Estimated by a model fitted to DFT

1. YSi(001) deposited on Ca3SnO(110): ML-predicted r²SCAN+rVV10 (remark: this method failed a lab check: work of separation) work of interfacial separation 1 J/m²
2. P63/mmc Be(0001) on Im-3m W(100): ML-predicted r²SCAN+rVV10 work of interfacial separation 4.6 J/m²
3. CrB4(100) deposited on hexagonal Co(10-10): ML-predicted r²SCAN+rVV10 work of interfacial separation 5 J/m²
4. V3Sn(100) deposited on ZnAl2Se4(100): ML-predicted r²SCAN+rVV10 (remark: this method failed a lab check: work of separation) work of interfacial separation 1.6 J/m²
5. Ir4Si5(001) deposited on CaGeN2(110): ML-predicted r²SCAN+rVV10 (remark: this method failed a lab check: work of separation) work of interfacial separation 2.6 J/m²
6. NbIr3(111) deposited on ThNi2(10-10): ML-predicted r²SCAN+rVV10 work of interfacial separation 4.3 J/m²
7. Pm-3m YPt3(110) on Cmcm TiSi2(001): ML-predicted r²SCAN+rVV10 work of interfacial separation 4.3 J/m²
8. Ti2O(0001) deposited on Mg(10-10): ML-predicted r²SCAN+rVV10 work of interfacial separation 2.5 J/m²
9. Fd-3m LiZn(110) on Pm-3m TiRu(111): ML-predicted r²SCAN+rVV10 work of interfacial separation 3.1 J/m²
10. LiAlGe(110) deposited on Ca3WO6(001): ML-predicted r²SCAN+rVV10 work of interfacial separation 1.2 J/m²
11. MnPt(101) deposited on LaCuOS(001): ML-predicted r²SCAN+rVV10 (remark: this method failed a lab check: work of separation) work of interfacial separation 1.8 J/m²
12. Ti2C(100) deposited on LaCd(100): ML-predicted r²SCAN+rVV10 work of interfacial separation 2 J/m²
13. Pm-3n V3Sb(111) on R-3m PtTe(0001): ML-predicted r²SCAN+rVV10 work of interfacial separation 2.5 J/m²
14. V2AlC(0001) deposited on MoP(10-11): ML-predicted r²SCAN+rVV10 work of interfacial separation 5.1 J/m²
15. Y2C(0001) deposited on Mg(0001): ML-predicted r²SCAN+rVV10 work of interfacial separation 1.7 J/m²
16. hexagonal BN(0001) deposited on GaS(0001): ML-predicted r²SCAN+rVV10 work of interfacial separation 0.3 J/m²